# Values estimated by a neural network for known or invented materials (not simulated directly)

crystal	symmetry	system	functional	remark	result
monoclinic Ho1 Nb1 O3	P2₁	Ho vacancy migration, ion charge: 2, path: the easiest	ML-HSE06 on a learned potential's paths	-	diffusion barrier 2.59 eV
orthorhombic O5 Re1 Sc1	C222₁	-	ML-PBE0	without LO-TO splitting	highest phonon wavenumber at q = 0 (without LO–TO splitting) 1044 cm^-1
CuZn(110) on W2C(101) (ζ-Fe2N structure)	-	-	ML-r²SCAN+rVV10	this method failed a lab check	work of separation 3.18 J/m²
orthorhombic Al1 Ni2 Si1	Pbcm	-	ML-r2SCAN	-	ΔHf -0.54 eV atom⁻¹